Estimated by a model fitted to DFT

ML-predicted HSE06 predicts that Mo on Ga's site next to Se on As's site in zinc-blende GaAs (F-43m) has a pairing energy (Fermi level in the middle of the gap, energy cost of separating the pair) of 0.19 eV.

ML-HSE06 gives Pd interstitial migration in hafnium oxide (HfO2) (Pca2_1) (polar orthorhombic, q=+2) a migration barrier of 2.28 eV.

ML-estimated HSE06 gives the (Al_In–Cl_O) defect complex in bixbyite indium oxide (Ia-3) a pairing energy (Fermi level in the middle of the gap, energy cost of separating the pair) of 0.38 eV.

ML-HSE06 predicts that S interstitial migration in silicon carbide (SiC) (P6_3mc) (4H, q=+1) has a migration barrier of 1.98 eV.

ML-estimated HSE06 predicts that the (N_i–O_i) defect complex in α-quartz silica (P3_221) (remark: shallow levels aren't counted) has an ε(+/0) − E_v of 2.28 eV.

surrogate HSE06 predicts that the (C_Zn–Cu_Zn) defect complex in B4 zinc oxide has a pairing energy (neutral defects, energy cost of separating the pair) of 0.8 eV.

surrogate HSE06 predicts that Sr on Zn's site next to W on In's site in InGaZnO4 (P2/m) (an ordered alloy) has a pairing energy (Sr_Zn^0 + W_In^3+ -> (Sr_Zn-W_In)^3+, energy cost of separating the pair) of 0.15 eV.

surrogate HSE06 predicts that the (Ba_Ge–Co_i) defect complex in diamond-cubic germanium (Fd-3m) (remark: shallow levels aren't counted) has an E_c − ε(+/0) of 0.36 eV.